# Output of a DFT surrogate for possibly hypothetical materials (not simulated directly)

ML-HSE06 hybrid DFT gives Zn2Al2Se5 in Cmc21 a predicted bandgap of 2.73 eV.

ML-GW (G₀W₀@r2SCAN) gives Mg₂Cd₆In₃GaAg₄S₁₆ in #99 a predicted bandgap of 1.77 eV.

ML-HSE06 hybrid DFT predicts that La5PTe5 in C2/m has a predicted bandgap of 0.00 eV.

ML-GW (G₀W₀@r2SCAN) gives AgCd2AlSe2S2 in Cc a predicted bandgap of 2.12 eV.

ML-DD-r2SCANH with spin-orbit coupling gives SnSi₂O₆ in #136 a predicted bandgap of 6.28 eV.

ML-HSE06 hybrid DFT predicts that C₁₀H₁₀N₂O₈S₂Mg in #2 has a predicted bandgap of 3.88 eV.

ML-HSE06 hybrid DFT predicts that NpO2Cl in Cmcm has a predicted bandgap of 2.80 eV.

ML-HSEsol predicts that CaYZnSbTe₂ in #166 has a predicted bandgap of 0.67 eV.

ML-HSE06 hybrid DFT gives CuAsSe in #12 a predicted bandgap of 0.00 eV.

ML-HSE06 hybrid DFT gives PaTlS₄ in #5 a predicted bandgap of 1.80 eV.

ML-HSE06 hybrid DFT gives Os₂O₅ in #15 a predicted bandgap of 1.15 eV.

ML-HSE06 hybrid DFT gives KRbY₂H₈ in #166 a predicted bandgap of 2.78 eV.

ML-HSE06 hybrid DFT gives Sr₂CaLa₂Ho₂ZnO₁₀ in #7 (remark: 4f levels left out) a predicted bandgap of 5.06 eV.

ML-GW (G₀W₀@r2SCAN) predicts that KCo(CO₃)₂ in #148 has a predicted bandgap of 3.90 eV.

ML-HSE06 hybrid DFT gives Si₁₁Ge₂C₁₃ in #20 a predicted bandgap of 2.86 eV.

ML-G0W0 with spin-orbit coupling gives RbPN₂ in #15 a predicted bandgap of 5.80 eV.

ML-HSE06 hybrid DFT predicts that LiMnInBr₂Cl₂ in #4 has a predicted bandgap of 3.99 eV.

ML-HSE06 hybrid DFT predicts that PbZn(BO₃)₂ in #14 has a predicted bandgap of 2.63 eV.

ML-HSE06 hybrid DFT predicts that Bi3AsSe3S3 in R3m has a predicted bandgap of 0.80 eV.

ML-HSE06 hybrid DFT predicts that Rb2WO2Br4 in P-42m has a predicted bandgap of 3.21 eV.

ML-DD-RSH-CAM predicts that Zn₂MnN₃ in #36 has a predicted bandgap of 1.54 eV.

ML-GW (G₀W₀@HSE06) predicts that Ba₂OBr₂ in #72 has a predicted bandgap of 5.75 eV.

ML-HSE06 hybrid DFT predicts that SnH2F4 in I41md has a predicted bandgap of 5.64 eV.

ML-HSE06 hybrid DFT gives Cs₃SrAlNi₃F₁₅ in #2 a predicted bandgap of 0.77 eV.

ML-HSE06 hybrid DFT gives RbSeI7 in Pc a predicted bandgap of 1.74 eV.

ML-HSE06 hybrid DFT gives Bi₂Sn₄Se₇ in #12 a predicted bandgap of 0.15 eV.

ML-HSE06 hybrid DFT predicts that FrTlPdCl₄ in #47 has a predicted bandgap of 2.85 eV.

ML-HSE06 hybrid DFT gives Ba2AcZr3AsO8 in P4mm a predicted bandgap of 1.84 eV.

ML-HSE06 hybrid DFT predicts that Zn₂CuW₃O₁₂ in #54 has a predicted bandgap of 3.36 eV.

ML-HSE06 hybrid DFT gives CaCr₂F₁₂ in #2 a predicted bandgap of 2.67 eV.

ML-GW (G₀W₀@HSE06) predicts that Ge₅O₄Se in #12 has a predicted bandgap of 1.46 eV.

ML-HSE06 hybrid DFT gives MgTa₂O₄ in #60 a predicted bandgap of 2.39 eV.